# Machine-learning estimates for possibly hypothetical materials

a-Al$_{2}$O$_{3}$ with an Al$_{3}$Hf metal gate, with 4.5 O/nm² at the interface / ML-r²SCAN (remark: a learned potential made the glass; this method failed a lab check) / effective work function 3.6 eV
InSb/In0.875Ga0.125Sb on ZnSe(001) / ML-HSE06 + SOC (remark: this method failed a lab check) / hole barrier from the first layer into the second 0.0 eV